Task: estimate the ML-r2SCAN result for Mg<sub>2</sub>BiVO<sub>6</sub> (space group P2<sub>1</sub>/c, no. 14).
Answer: hydrostatic bulk modulus 80 GPa

Task: estimate the ML-r2SCAN result for Ce2YTi2Te4Cl12 (space group P4mm).
Answer: hydrostatic bulk modulus 23 GPa

Task: estimate the ML-r2SCAN result for NaBaB5O9 (space group P21/c).
Answer: hydrostatic bulk modulus 55 GPa

Q: What does ML-r2SCAN give for Ba<sub>10</sub>AlZnNi<sub>2</sub>Ir<sub>2</sub> (space group I-42m, no. 121)?
A: The hydrostatic bulk modulus is 20 GPa.

Q: What does ML-r2SCAN give for DyWNi<sub>6</sub> (space group P-6m2, no. 187)?
A: The hydrostatic bulk modulus is 196 GPa.

Q: What does ML-r2SCAN give for Sr<sub>3</sub>SnO<sub>5</sub> (space group P-43m, no. 215)?
A: The hydrostatic bulk modulus is 81 GPa.

Q: What does ML-r²SCAN+rVV10 give for Y<sub>5</sub>HfAl<sub>6</sub>PoSe<sub>5</sub> (space group P4/mmm, no. 123)?
A: The hydrostatic bulk modulus is 71 GPa.

Task: estimate the ML-r2SCAN result for ordered Zr<sub>0.75</sub>Hf<sub>0.25</sub>Sb<sub>0.5</sub>P<sub>0.5</sub> (space group P3m1, no. 156).
Answer: hydrostatic bulk modulus 122 GPa